Machine-learning estimates, not calculations

## alpha-quartz SiO2 (P3221), interstitial fluorine next to a Li_i interstitial
ML-HSE06 results
binding energy (positive if they attract) (between neutral defects): 6.88 eV

## alpha-CaF2, nearest-neighbor pair of a W_Ca substitution and substitutional Ge on the Ca sublattice
ML-estimated HSE06 results
fixed-charge binding energy for Ge_Ca(-2) + W_Ca(-2) → Ge_Ca–W_Ca(-4): 0.8 eV

## hexagonal La2O3 (P-3m1), Cl_O-Y_La pair
ML-estimated HSE06 results
energy released by the reaction Cl_O(0) + Y_La(-1) → Cl_O–Y_La(-1): 0.48 eV

## β-Ga2O3, Sn on the Ga sublattice immediately neighbouring B at a site normally held by Ga
ML-estimated HSE06 results
binding energy (positive if they attract) (between neutral defects): 0.14 eV

## 2H-WS2, complex of the Y-on-W substitution and a single Mo atom replacing W at nearest-neighbour separation
ML-HSE06 results
binding energy (positive if they attract) (between neutral defects): 0.01 eV

## rutile TiO2, As_Ti-Zr_Ti complex
ML-predicted HSE06 results
binding energy (attraction positive) for As_Ti(-1) + Zr_Ti(0) → As_Ti–Zr_Ti(-1): 0.04 eV

## monoclinic HfO2 (P21/c), single Zr atom replacing Hf and Be occupying one Hf site side by side
estimated HSE06 results
pair binding energy (Be_Hf(0) + Zr_Hf(0) → Be_Hf–Zr_Hf(0)): 0.14 eV

## wurtzite GaN (P63mc), 1NN complex of an extra O atom between lattice sites with the Be interstitial
ML-estimated HSE06 results
reaction energy gain for Be_i(+2) + O_i(0) → Be_i–O_i(+2): 0.81 eV

## wurtzite BeO, As_Be-Ni_Be complex
ML-predicted HSE06 results
Fermi-level-dependent binding energy at mid-gap: 0.15 eV

## rhombohedral LaAlO3 (R-3c), nearest-neighbour pair of an interstitial H atom and Zr occupying one Al site
ML-estimated HSE06 results
binding energy of the pair in charge state +2: -0.05 eV

## zinc-blende GaAs, P on Ga's site next to interstitial H
estimated HSE06 results
binding energy evaluated at the valence band's top: -0.1 eV

## 4H-SiC, single F atom replacing C as a nearest neighbour of B on the C sublattice
ML-HSE06 results
binding energy of the pair in charge state +2: 1.59 eV

## diamond-cubic Ge (Fd-3m), chlorine atom at an interstitial site beside tellurium in place of one germanium atom
ML-HSE06 results
Fermi-level-dependent binding energy at the valence band's top: -0.48 eV

## HfZrO4 (Pc), extra K atom between lattice sites with a vacancy left by a missing O atom as its nearest neighbour, an ordered alloy
estimated HSE06 results
binding energy (positive if they attract) (v_O(+2) + K_i(+1) → v_O–K_i(+3)): 0.14 eV

## zinc-blende GaP, Cl substituting for P next to Se on the P sublattice
ML-estimated HSE06 results
binding energy when E_F lies at the valence band's top: -0.61 eV

## rutile GeO2, C substituting for Ge paired with one Li atom in an interstitial position at nearest-neighbour distance
ML-HSE06 results
binding energy at E_F = the valence band's top: 0.46 eV

## cubic BN, V_N-Cr_i pair
ML-estimated HSE06 results
Fermi-level-dependent binding energy at mid-gap: 2.27 eV

## cubic In2O3, interstitial Co next to interstitial O
ML-HSE06 results
binding energy associated with Co_i(+1) + O_i(0) → Co_i–O_i(+1): 1.08 eV

## β-Si3N4, La_Si-P_Si pair
estimated HSE06 results
charge-conserving binding energy for La_Si(+1) + P_Si(+1) → La_Si–P_Si(+2): 0.2 eV

## c-BAs, 1NN complex of I substituting for As with Sn substituting for B
surrogate HSE06 results
binding energy (positive if they attract) (I_As(+2) + Sn_B(+1) → I_As–Sn_B(+3)): -1.3 eV

## tetragonal SrTiO3 (I4/mcm), Nb atom occupying a Sr site next to Se on the O site
surrogate HSE06 results
binding energy of the +7 complex: 0 eV

## bulk 2H-WSe2, interstitial H next to interstitial N
ML-estimated HSE06 results
defect-pair binding energy for H_i(+1) + N_i(+1) → H_i–N_i(+2): 0.22 eV

## silicon, complex of a single Se atom replacing Si and one H atom in an interstitial position at nearest-neighbour separation
ML-estimated HSE06 results
association energy for Se_Si(+1) + H_i(-1) → Se_Si–H_i(0): 1.42 eV

## α-Al2O3, nearest-neighbor pair of a missing aluminum atom and substitutional strontium on the aluminum sublattice
estimated HSE06 results
binding energy of the complex formed via Sr_Al(-1) + v_Al(0) → Sr_Al–v_Al(-1): 1.99 eV

## wurtzite ZnO (P63mc), complex of Cd replacing a Zn atom and Li replacing a Zn atom
ML-HSE06 results
binding energy (positive if they attract) (Fermi level at mid-gap): 0.04 eV

## diamond, first-neighbour pair formed by an extra F atom between lattice sites and one Te atom in place of a host C atom
ML-predicted HSE06 results
pair binding energy (Te_C(+2) + F_i(-1) → Te_C–F_i(+1)): 2.61 eV

## molybdenite (MoS2) (P63/mmc), Zr on Mo's site next to interstitial Cl
estimated HSE06 results
energy gain upon Zr_Mo(-2) + Cl_i(+1) → Zr_Mo–Cl_i(-1): 1.3 eV

## monoclinic ZrO2 (P21/c), Mo on Zr's site next to Y on Zr's site
estimated HSE06 results
binding energy evaluated at mid-gap: 0.55 eV

## cubic Sc2O3, Lu on Sc's site next to Ta on Sc's site
ML-HSE06 results
complex binding energy for total charge 0: 0.15 eV

## zinc-blende ZnTe, first-neighbour pair formed by the Si-on-Zn substitution and Si at a site normally held by Zn
ML-HSE06 results
Fermi-level-dependent binding energy at the valence band's top: -1.18 eV

## cubic Y2O3 (Ia-3), B at an Y site paired with Zr on the Y site
estimated HSE06 results
fixed-charge binding energy for B_Y(+1) + Zr_Y(+1) → B_Y–Zr_Y(+2): 0.16 eV

## wurtzite AlN (P63mc), Si_Al-Mn_i complex
ML-HSE06 results
binding energy of the neutral pair: 1.08 eV